Values estimated by a neural network

ML-r2SCAN shifted to the HSE06 gap predicts that GePbSe4Sn (No. 11) has an Abbe value of 6.9.

ML-r2SCAN+U shifted to the HSE06 gap gives Ba2CuF14NiZr2 (No. 15) an Abbe value of 22.3.

ML-r2SCAN shifted to the HSE06 gap gives BrO8Pr4V (No. 84) an Abbe value of 31.7.

ML-r2SCAN+U+rVV10 shifted to the HSE06 gap gives O5Sr3V (No. 125) an Abbe value of 31.9.

ML-r2SCAN+rVV10 shifted to the HSE06 gap predicts that BrClH9N3S3Se12 (No. 9) has an Abbe value of 7.1.

ML-r2SCAN shifted to the HSE06 gap gives Sr4ZrCu3O12 (I4mm) an Abbe value of 6.9.

ML-r2SCAN+rVV10 shifted to the HSE06 gap gives IKO6P4 (No. 142) an Abbe value of 26.0.

ML-r2SCAN+U shifted to the HSE06 gap gives O6PbS2 (No. 160) an Abbe value of 38.1.

ML-r2SCAN shifted to the HSE06 gap with spin–orbit coupling gives F6Fr2ScTl (No. 225) an Abbe value of 44.8.

ML-r2SCAN+U shifted to the HSE06 gap predicts that MnNa2O11U3 (No. 167) has an Abbe value of 14.0.

ML-r2SCAN+rVV10 shifted to the HSE06 gap gives Cl2Cu3O6Te2 (No. 12) an Abbe value of 13.5.

ML-r2SCAN shifted to the HSE06 gap gives LiSr3TaO6 (Cm) an Abbe value of 40.4.

ML-r2SCAN shifted to the HSE06 gap gives Al3CuNiO12Si2Tc (No. 4) an Abbe value of 17.7.

ML-r2SCAN+U shifted to the HSE06 gap gives CrO7P2Sr (No. 14) an Abbe value of 74.

ML-r2SCAN shifted to the HSE06 gap gives BaBr2F2Mn (No. 99) an Abbe value of 40.3.

ML-r2SCAN shifted to the HSE06 gap predicts that Bi4BrF3O4 (No. 2) has an Abbe value of 22.2.

ML-r2SCAN+rVV10 shifted to the HSE06 gap predicts that La6OsI10 (P-1) has an Abbe value of 8.4.

ML-r2SCAN+rVV10 shifted to the HSE06 gap gives C6H13N3O11P2Zn2 (P-1) an Abbe value of 53.9.

ML-r2SCAN shifted to the HSE06 gap with spin–orbit coupling gives Ag7F45Ir7Mg7Y (No. 163) an Abbe value of 29.6.

ML-r2SCAN+rVV10 shifted to the HSE06 gap gives Cl8CsO4RbRe2 (No. 2) an Abbe value of 8.9.

ML-r2SCAN shifted to the HSE06 gap gives Al4Ba3In4O16Sr (No. 13) an Abbe value of 37.9.

ML-r2SCAN shifted to the HSE06 gap predicts that PbSnF4 (P4/mmm) has an Abbe value of 24.0.

ML-r2SCAN+U shifted to the HSE06 gap gives BrMnO2Sr (No. 63) an Abbe value of 32.9.

ML-r2SCAN shifted to the HSE06 gap gives RbTaV2O8 (Pnma) an Abbe value of 20.8.

ML-r2SCAN+rVV10 shifted to the HSE06 gap predicts that H23C25Cl7O11 (P21) has an Abbe value of 29.0.

ML-r2SCAN+U shifted to the HSE06 gap gives BaMnO2Cl (Cmcm) an Abbe value of 36.0.

ML-r2SCAN shifted to the HSE06 gap gives double perovskite strontium magnesium molybdate (No. 87) an Abbe value of 16.8.

ML-r2SCAN+U shifted to the HSE06 gap gives BeCr2O6Pa (No. 1) an Abbe value of 13.5.

ML-r2SCAN+U shifted to the HSE06 gap predicts that Nb2NiO10Se2 (No. 2) has an Abbe value of 23.7.

ML-r2SCAN shifted to the HSE06 gap gives strontium tellurate (No. 63) an Abbe value of 36.5.

ML-r2SCAN shifted to the HSE06 gap predicts that rubidium tetrafluoroaurate (No. 140) has an Abbe value of 50.4.

ML-r2SCAN+U shifted to the HSE06 gap predicts that Ba5Mn2(PO4)4(OH)2 (P-1) has an Abbe value of 61.2.